A fitted model's guesses for real and hypothetical materials (not calculations):

Compound & Space group & Theory & Surface energy [J/m^2] \\
\hline
rhombohedral CoNb$_3$La$_4$ (01$\bar{1}$2) surface & R$\bar{3}$m, no. 166 & ML-r2SCAN meta-GGA & 0.85 \\